Approximate values from a learned model (not calculations)

## Mn3FeNiSi5 (P212121)
ML-r²SCAN results
K0: 180 GPa

## Cs2Cd2Te3 (C2/c, #15)
ML-r2SCAN+rVV10 results
K0: 20 GPa

## Sr9Mg11Cu24BiPt (Immm, #71)
ML-r²SCAN results
K0: 53 GPa

## TmSi2P2 (I4/mmm, #139)
ML-r²SCAN results
K0: 92 GPa

## Ho2OsMg3 (P6_3/mmc, #194)
ML-r²SCAN results
K0: 67 GPa

## V5B2Te (I4/mcm, #140)
ML-r²SCAN results
K0: 212 GPa

## ordered NaZn0.5Cd0.5SnSb3 (I-4, #82)
ML-r²SCAN results
K0: 31 GPa

## BaNb4Ga2 (I4/mmm, #139)
ML-r²SCAN results
K0: 77 GPa